ML estimates (not calculations):

Calculations on the Ga–N exchange defect in GaZn₅Ce₃N₄ (Pmmm, No. 47) (charge: 0) with ML-DFT (r2SCAN) yield a site-exchange energy for two neighboring atoms of 2.7 eV. Calculations on the a-Al₂O₃/crystalline Hf₃WN₄ interface, interfacial oxygen 7 nm⁻² with ML-DFT (r2SCAN) (remark: a learned potential made the glass) yield a work of adhesion Wad for rigid separation of 4.4 J m⁻².